Surrogate-model predictions

crystal	system	theory	result
4H-SiC	Ga substituting for Si immediately neighbouring a single Bi atom replacing Si	ML-estimated HSE06	neutral complex dissociation energy 2.85 eV
wurtzite GaN	Te_N substitutional defect immediately neighbouring the C-on-Ga substitution	estimated HSE06	complex binding energy, C_Ga(+1) + Te_N(+1) → C_Ga–Te_N(+2) 1.06 eV